According to ML-DFT-r2SCAN, Ba3Nb5Cu10SbO23 (C2/c) has an elastic tensor component C33 of 154 GPa. At the ML-DFT-r2SCAN level, IrCu3 (I4/mmm) shows a V/N of 12.3 Å³/atom.